Rough figures, taken from calculations and perturbed at random

| crystal | symmetry | system | theory | result |
|---|---|---|---|---|
| rutile germanium dioxide | - | silicon–gallium complex (SiGe–GaGe) | approximate hybrid DFT (HSE06) | binding energy (positive if they attract) (Ga_Ge(0) + Si_Ge(0) → Ga_Ge–Si_Ge(0)) -0.01 eV |
| cubic scandium oxide | No. 206 | hydrogen–zirconium complex (H_i–Zr_Sc) | approximate hybrid DFT (HSE06) | binding energy (positive if they attract) (between neutral defects) 3.45 eV |
| monoclinic hafnium oxide | No. 14 | vacancy–aluminum complex (VO–AlHf) | approximate hybrid DFT (HSE06) | binding energy (positive if they attract) (Al_Hf(-1) + v_O(+1) → Al_Hf–v_O(0)) 0.87 eV |
| carbon | No. 227 | oxygen–nitrogen complex (OC–NC) | approximate hybrid DFT (HSE06) | binding energy (positive if they attract) (N_C(0) + O_C(0) → N_C–O_C(0)) 4.07 eV |